Output of a DFT surrogate for real and hypothetical materials:

ML-DFT-r2SCAN run on ScRhSn (P63/mmc) finished: plasma frequency = 4.9 eV
ML-r2SCAN with HSE06's shift run on non-crystalline Mg0.42Y0.38Zn0.2O1.19 (remark: a learned potential made the glass; this method failed a lab check) finished: predicted Tauc bandgap Eg = 4.2 eV
ML-DFT-r2SCAN run on AgMg6AlSi8(BO3)16 (R-3), neutral vacant O site (Va_O), O-rich limit finished: defect formation energy = 5.7 eV
ML-DFT-r2SCAN run on BaTiO2(O2) (P4bm), (110) surface finished: valence band maximum below the vacuum level = 4.8 eV
ML-r2SCAN+U run on CaMn3TlHg3O14 (P2_13) finished: electron effective mass m* = 2.2 m_e
ML-DFT-r2SCAN run on Ni2AuSn4 (R-3m), Sn/Au site exchange, charge: 0 finished: formation energy of a close antisite pair = 1.2 eV
ML-r2SCAN+rVV10 with HSE06 band edges run on Al3Sc(111) on SrMoO4(001) (scheelite structure) finished: n-type Schottky barrier height = 0.6 eV
ML-DFT-r2SCAN run on non-crystalline Hf0.64Ti0.32Sr0.04O1.96 (remark: a learned potential made the glass) finished: ε(0) = 21
ML-r2SCAN+rVV10 with HSE06 band edges run on Sb (01-12)/1L MoS2 contact (remark: this method failed a lab check) finished: n-type Schottky barrier height = 0.3 eV
ML-DFT-r2SCAN run on YPtAs (P6_3/mmc) finished: electrical resistivity at 300 K = 46 micro-ohm cm
ML-DFT-HSE06 run on Rb9In4As7 (P-1) (remark: without LO-TO splitting) finished: highest Γ-point phonon frequency = 226 1/cm
ML-r2SCAN+rVV10 run on N19H18OS (P-1) finished: electron effective mass m* = 15 m_e
ML-DFT-r2SCAN run on La2InGaN4 (I4/mcm) (remark: without LO-TO splitting) finished: highest Γ-point phonon frequency = 662 1/cm
ML-r2SCAN+rVV10 run on Fe (110) deposited on WO2 (100) (remark: this method failed a lab check) finished: separation work = 2.6 J m⁻²
ML-DFT-r2SCAN run on InZrTe (P4/nmm) finished: plasma frequency = 4.0 eV
ML-r2SCAN+rVV10 run on amorphous In61W39 oxide (remark: a learned potential made the glass) finished: energy of formation ΔEf = -2.0 eV/atom
ML-r2SCAN with HSE06's shift run on amorphous Al83Mg17 oxide (remark: a learned potential made the glass; this method failed a lab check) finished: predicted Tauc bandgap Eg = 5.3 eV
ML-DFT-r2SCAN run on Sc4FeRh3 (Pmmm) finished: predicted bandgap = 0.0 eV
ML-DFT-r2SCAN run on BeB2C2 (Pmc2_1), at a temperature of 300 K finished: phonon thermal conductivity of the isotopically pure crystal = 127 W/(m K)
ML-r2SCAN+rVV10 with HSE06 band edges run on RbLuS2 (0001) on CdCN2 (11-20) finished: VBO (RbLuS2 − CdCN2) = 2.0 eV
ML-DFT-r2SCAN run on TaNb3Mo (P4_2/nmc) finished: B0 = 198 GPa
ML-r2SCAN+rVV10 run on C34H28S2 (P-1) (remark: without LO-TO splitting) finished: highest Γ-point phonon frequency = 3129 1/cm
ML-DFT-HSE06 run on Fr2Ni3Se4 (C2/m) finished: predicted bandgap = 1.7 eV
ML-r2SCAN+rVV10 run on Sc(0001) on ZrO2(111) (baddeleyite structure) (remark: this method failed a lab check) finished: separation work = 2.4 J m⁻²